Surrogate-model predictions

We ran ML-predicted r2SCAN+rVV10 on Ag3Sn(100) grown on Cu2HgSiSe4(010) (remark: this method failed a lab check: work of separation) and found that its ideal work of separation is 0.64 J/m^2.
We ran ML-predicted r2SCAN+rVV10 on P-6m2 MoP(0001) on P6/mmm MgB2(10-11) and found that its ideal work of separation is 4.59 J/m^2.
We ran ML-predicted r2SCAN+rVV10 on Pd7Se2(001) grown on LaPb3(100) and found that its ideal work of separation is 2.41 J/m^2.
When tungsten disilicide (101) grown on Ti3AlC(110) is calculated with ML-predicted r2SCAN+rVV10, the ideal work of separation is 5.08 J/m^2.
We ran ML-predicted r2SCAN+rVV10 on TmAu(110) grown on BaPdS2(110) (remark: this method failed a lab check: work of separation) and found that its ideal work of separation is 1.73 J/m^2.
When Ag2GeS3(110) grown on zinc antimonate (100) is calculated with ML-predicted r2SCAN+rVV10, the ideal work of separation is 0.94 J/m^2.
When platinum silicide (011) grown on titanium aluminide (001) is calculated with ML-predicted r2SCAN+rVV10, the ideal work of separation is 3.86 J/m^2.
We ran ML-predicted r2SCAN+rVV10 on pentaniobium trisilicide (100) grown on silica(110) [I-42d] (remark: this method failed a lab check: work of separation) and found that its ideal work of separation is 2.22 J/m^2.
We ran ML-predicted r2SCAN+rVV10 on tantalum disilicide (0001) grown on potassium hydride (100) (remark: this method failed a lab check: work of separation) and found that its ideal work of separation is 1.28 J/m^2.
We ran ML-predicted r2SCAN+rVV10 on strontium oxide (001) with a niobium(110) overlayer (remark: this method failed a lab check: a work of adhesion's change between two substrates) and found that its ideal work of separation is 1.29 J/m^2.
When titanium diboride (0001) grown on magnesium fluoride (101) is calculated with ML-predicted r2SCAN+rVV10 (remark: this method failed a lab check: work of separation), the ideal work of separation is 1.55 J/m^2.
When P63/mmc Sr(10-11) on Cmcm ScSi(010) is calculated with ML-predicted r2SCAN+rVV10, the ideal work of separation is 1.21 J/m^2.
When nickel monosilicide (001) grown on copper(I) bromide (110) is calculated with ML-predicted r2SCAN+rVV10 (remark: this method failed a lab check: work of separation), the ideal work of separation is 1.25 J/m^2.
We ran ML-predicted r2SCAN+rVV10 on palladium diarsenide (100) grown on iron(II,III) oxide (100) and found that its ideal work of separation is 1.61 J/m^2.
We ran ML-predicted r2SCAN+rVV10 on fcc cobalt(100) grown on Te2SO7(010) (remark: this method failed a lab check: work of separation) and found that its ideal work of separation is 0.43 J/m^2.
We ran ML-predicted r2SCAN+rVV10 on Pm-3m ErMg(111) on Fm-3m NaCl(100) (remark: this method failed a lab check: work of separation) and found that its ideal work of separation is 0.46 J/m^2.